Machine-learning estimates, not calculations

formula  functional  remark  work of separation [J/m²]
Tc (0001) [P6$_3$/mmc]/CaTi$_2$O$_4$ (021) [Cmcm] junction  surrogate r²SCAN+rVV10  -  3.2
W (110) [Im$\bar{3}$m]/LaAsTe (100) [Pnma] junction  surrogate r²SCAN+rVV10  this method failed a lab check: work of separation  2.09
NbIr (100) [P4/mmm]/RuO$_2$ (100) [P4$_2$/mnm] junction  surrogate r²SCAN+rVV10  -  4.66
P63mc Ru7B3(0001) on Fm-3m ZrO2(111)  surrogate r²SCAN+rVV10  this method failed a lab check: work of separation  2
Ir$_4$Si$_5$ (001) [P2$_1$/m]/Cu (111) [Fm$\bar{3}$m] junction  surrogate r²SCAN+rVV10  -  3.12
FeRh (100) [Pm$\bar{3}$m]/NiSb (10$\bar{1}$0) [P6$_3$/mmc] junction  surrogate r²SCAN+rVV10  -  2.76
Ti$_3$AlN (110) [Pm$\bar{3}$m]/InS (010) [Pnnm] junction  surrogate r²SCAN+rVV10  this method failed a lab check: work of separation  3.32
Fm-3m Cu(100) on Im-3m Nb(100)  surrogate r²SCAN+rVV10  -  3.42
Mo$_2$GaC (10$\bar{1}$0) [P6$_3$/mmc]/OsAl$_2$ (001) [I4/mmm] junction  surrogate r²SCAN+rVV10  this method failed a lab check: work of separation  2.93
Pm-3m LaB6(111) on P4/mmm TiAl(101)  surrogate r²SCAN+rVV10  -  3.74
Hf(0001) on Sr-ended SrHfO3(101) (orthorhombic perovskite structure)  surrogate r²SCAN+rVV10  this method failed a lab check: a work of adhesion's change between two substrates  1.4
ScGe$_2$ (010) [Cmcm]/Mo$_3$Ga (100) [Pm$\bar{3}$n] junction  surrogate r²SCAN+rVV10  -  3.78
I4/mmm HfH2(101) on P213 RhSi(111)  surrogate r²SCAN+rVV10  -  3.18
R-3c AlF3(01-12) on Pa-3 MgTe2(100)  surrogate r²SCAN+rVV10  -  1
BaMg$_2$As$_2$ (10$\bar{1}$1) [P$\bar{3}$m1]/Xe (100) [Fm$\bar{3}$m] junction  surrogate r²SCAN+rVV10  -  0.16
Sr$_2$TiO$_4$ (001) [I4/mmm]/BaSrTi$_2$O$_6$ (110) [I4mm] [perovskite (100)] junction  surrogate r²SCAN+rVV10  -  3.01
Ti$_6$Ge$_5$ (010) [Ibam]/Y$_3$Ge$_4$ (001) [Cmcm] junction  surrogate r²SCAN+rVV10  -  2.05
Sr$_2$Sn (100) [Pnma]/SiO$_2$ (10$\bar{1}$0) [P3$_2$21] junction  surrogate r²SCAN+rVV10  -  2.48
P63/mmc Co(10-10) on P4/mmm NbRu(101)  surrogate r²SCAN+rVV10  -  4.72
Mo$_5$Si$_3$ (101) [I4/mcm]/Pd$_2$Si (11$\bar{2}$1) [P$\bar{6}$2m] junction  surrogate r²SCAN+rVV10  -  3.78
MoB$_2$ (10$\bar{1}$4) [R$\bar{3}$m]/CaI$_2$ (0001) [P$\bar{3}$m1] junction  surrogate r²SCAN+rVV10  this method failed a lab check: work of separation  0.36
YAlO$_3$ (110) [Pnma]/Si (111) [Fd$\bar{3}$m] junction  surrogate r²SCAN+rVV10  -  1.55
FeRh (110) [Pm$\bar{3}$m]/Te$_2$O$_5$ (100) [P2$_1$] junction  surrogate r²SCAN+rVV10  this method failed a lab check: work of separation  2.92
Pt$_2$Ge$_3$ (100) [Pnma]/Ti$_3$InN (100) [Pm$\bar{3}$m] junction  surrogate r²SCAN+rVV10  -  3.35
V$_3$Sb (111) [Pm$\bar{3}$n]/Ba$_2$NF (01$\bar{1}$2) [R$\bar{3}$m] junction  surrogate r²SCAN+rVV10  this method failed a lab check: work of separation  0.61
ZrN (100) [Fm$\bar{3}$m]/VRh$_3$ (110) [Pm$\bar{3}$m] junction  surrogate r²SCAN+rVV10  -  3.5
HoTl (100) [Pm$\bar{3}$m]/NaBr (100) [Fm$\bar{3}$m] junction  surrogate r²SCAN+rVV10  this method failed a lab check: work of separation  0.54
Ti$_2$InN (0001) [P6$_3$/mmc]/KLaO$_2$ (0001) [R$\bar{3}$m] junction  surrogate r²SCAN+rVV10  this method failed a lab check: work of separation  0.49
YPd$_3$ (110) [Pm$\bar{3}$m]/CdGeAs$_2$ (100) [I$\bar{4}$2d] junction  surrogate r²SCAN+rVV10  this method failed a lab check: work of separation  2.39
Cr$_3$Si (110) [Pm$\bar{3}$n]/SrSn (111) [Cmcm] junction  surrogate r²SCAN+rVV10  -  2.33
LaRh$_2$ (110) [Fd$\bar{3}$m]/BaHBr (001) [P4/nmm] junction  surrogate r²SCAN+rVV10  this method failed a lab check: work of separation  0.65
R-3m KErS2(0001) on Fdd2 Sr3As4(010)  surrogate r²SCAN+rVV10  -  0.58